Neural-network predictions for materials that may not exist (not first-principles results).

| crystal | space group | method | interband part of Im ε(ω) at a photon energy of 2 eV |
|---|---|---|---|
| LaZrFe | P4/nmm | ML-r²SCAN | 23 |
| AlY₃Si₅ | No. 109 | ML-r²SCAN | 23 |
| VHfNSe | No. 186 | ML-r²SCAN | 14 |
| Ag₁₂La | No. 139 | ML-r²SCAN | 8 |
| TaSi₂Ag₅Pd₉Rh | No. 6 | ML-r²SCAN | 22 |
| Pt₉PdV₂ | No. 123 | ML-r²SCAN | 35 |
| LaAgCd4 | P-1 | ML-r²SCAN | 20 |
| RhNiSi₂ | No. 123 | ML-r²SCAN | 18 |
| PtSi₂Zn₅ | No. 139 | ML-r²SCAN | 23 |
| TbPtIn | Pnma | ML-r²SCAN | 15 |
| Ga₄ZnCo₅ | No. 123 | ML-r²SCAN | 18 |
| Sc6Al2O | Pm-3m | ML-r²SCAN | 19 |